Machine-learning estimates, not calculations

tetragonal YSi2(103)/fcc Pt(100) interface
functional: ML-estimated r2SCAN+rVV10
interface separation energy: 4.97 J m-2

orthorhombic PtSi(011)/cubic TmAu(111) interface
functional: ML-estimated r2SCAN+rVV10
interface separation energy: 3.04 J m-2

cubic SrTiO3(100)/cubic Li2S(110) interface
functional: ML-estimated r2SCAN+rVV10
interface separation energy: 1.13 J m-2

rhombohedral PdCoO2(0001)/orthorhombic FeAl3Si2(110) interface
functional: ML-estimated r2SCAN+rVV10
interface separation energy: 5.13 J m-2

CsCl-type YbIn(111)/rhombohedral PtTe(0001) interface
functional: ML-estimated r2SCAN+rVV10
interface separation energy: 1.36 J m-2

P63/mmc Be(10-11) on R-3m AgScO2(01-12)
functional: ML-estimated r2SCAN+rVV10
remark: this method failed a lab check: work of separation
interface separation energy: 1.98 J m-2

orthorhombic SrNbO3(010)/tetragonal Mo2B(001) interface
functional: ML-estimated r2SCAN+rVV10
interface separation energy: 4.26 J m-2

tetragonal Hf2Si(001)/cubic BP(110) interface
functional: ML-estimated r2SCAN+rVV10
remark: this method failed a lab check: work of separation
interface separation energy: 3.52 J m-2

bcc V(100)/cubic CeO2(110) interface
functional: ML-estimated r2SCAN+rVV10
remark: this method failed a lab check: work of separation
interface separation energy: 2.95 J m-2

P-6m2 WC(10-11) on P-4m2 Ga2AsP(100) [zincblende (110)]
functional: ML-estimated r2SCAN+rVV10
remark: this method failed a lab check: work of separation
interface separation energy: 2.37 J m-2

fcc Pt(100)/tetragonal K2PtCl4(001) interface
functional: ML-estimated r2SCAN+rVV10
remark: this method failed a lab check: work of separation
interface separation energy: 0.33 J m-2

orthorhombic LaYO3(001)/tetragonal ZrO2(100) interface
functional: ML-estimated r2SCAN+rVV10
interface separation energy: 1.82 J m-2

fcc Ag(111)/tetragonal HfH2(101) interface
functional: ML-estimated r2SCAN+rVV10
interface separation energy: 1.88 J m-2

cubic CoAl(100)/CsCl-type HoHg(110) interface
functional: ML-estimated r2SCAN+rVV10
interface separation energy: 3.63 J m-2

monoclinic TaSb2(001)/α-Mg3Sb2(10-11) interface
functional: ML-estimated r2SCAN+rVV10
remark: this method failed a lab check: work of separation
interface separation energy: 1.36 J m-2

monoclinic HfTe3(001)/CaCu5-type ThIr5(11-21) interface
functional: ML-estimated r2SCAN+rVV10
interface separation energy: 1.84 J m-2